Hg2O3 [R-3] by ML-r²SCAN => non-SOC r2SCAN band gap 0.6 eV
B6 Rh1 S2 [C2/m, monoclinic] by ML-r²SCAN => Im ε_inter at ħω = 1.5 eV 10
Pm3̄m ScAl₃(100) on a P3̄1m Ta₂N(112̄1̄) substrate by ML-r2SCAN+rVV10 => work function of the film minus that of the substrate 0.0 eV
Sn2MnFe3 [R-3m], (11-23) surface by ML-r²SCAN => isotropic surface stress f (tensile positive) 1.2 N/m